Surrogate-model predictions

hexagonal Ti2GaN(0001)/tetragonal Zr2Ni(110) interface
functional: estimated r2SCAN+rVV10
work of separation: 3.97 J m⁻²